Approximate values from a learned model for materials that may not exist (not simulated directly):

Q: What does an ML model of the bands' velocities (r2SCAN, with PBEsol's spin-orbit correction) give for Pd<sub>6</sub>Sn<sub>2</sub>Sb (P-62m)?
A: The plasma energy in r2SCAN is 4.4 eV.

Q: What does ML-r²SCAN give for Mn<sub>2</sub>AlFe<sub>3</sub>Ni<sub>2</sub>Ir (C2)?
A: The plasma frequency is 3.6 eV.